{"compound": "TlGaTi4O10", "space_group": "I4/m", "method": "ML-r2SCAN", "average electron effective mass [m_e]": 2.49}
{"compound": "Cs2CeScTe2S2", "space_group": "P-1", "system": "at 300 K", "method": "ML-r²SCAN+rVV10", "monoisotopic lattice thermal conductivity [W/m-K]": 0.98}
{"compound": "Y5Rh", "space_group": "C2/m", "method": "ML-r2SCAN", "ħω_p [eV]": 2.23}
{"compound": "BeAlAsS", "space_group": "R3m", "system": "O dopant on an As site", "method": "an ML model of the study of a defect (r²SCAN, against HSE06's band edges, with one trapped carrier's self-interaction removed)", "remark": "further charges may be stable", "defect formation energy for a midgap Fermi level, minimized over the allowed atomic chemical potentials [eV]": 2.44}
{"compound": "GeH3I", "space_group": "Cmc21", "method": "ML-r²SCAN+rVV10", "hole effective mass [m_e]": 1.31}
{"compound": "amorphous SiO2/HfO2 with a mixed-oxide dipole layer (50% Sc, 50% V)", "method": "ML-r2SCAN", "remark": "a learned potential made the glass; this method failed a lab check; the HfO2 is largely crystalline", "threshold voltage shift [V]": -0.157}
{"compound": "AgNbSiS4", "space_group": "Pnma", "method": "ML-r²SCAN+rVV10", "average electron effective mass [m_e]": 1.00}
{"compound": "Te3Si", "space_group": "Pm-3m", "method": "ML-r2SCAN", "intrinsic resistivity at 300 K [μΩ-cm]": 20.2}